Formula, Symmetry, Method, Result
Sr7Ca7SiSn7, F-43m, ML-r2SCAN with spin–orbit coupling, spin splitting of the valence band 0.1 meV
Y3CoAl8, R3m, ML-r²SCAN, imaginary dielectric function ε2 (interband only) at 1.25 eV 33
Cu2SiPd2PtO10, Pnma, ML-r2SCAN and HSE06, vibrational part of the static dielectric constant 3.6
Sb2YCu, P4/mmm, ML-r²SCAN, C12 61 GPa